| Compound | Space group | Case | Method | Result |
|---|---|---|---|---|
| Ag(001) on YAlO3(001) (orthorhombic perovskite structure) | - | - | ML-r2SCAN+rVV10 | metal–substrate distance 2.14 Å |
| Al$_{8}$AuRh$_{6}$Sc$_{8}$Sr | Pc | - | ML-DFT-r2SCAN | minimum Drude plasma frequency over polarization directions 1.74 eV |
| FLiN$_{8}$Sr$_{4}$Ti$_{4}$(110) | P4nc | from the bulk band edges | ML-DFT-r2SCAN | conduction band minimum below the vacuum level 2.67 eV |
| CuRh$_{4}$Sr$_{8}$Zn$_{3}$ | P2 | - | ML-r2SCAN+rVV10 | reflectance at a wavelength of 450 nm 47.4 % |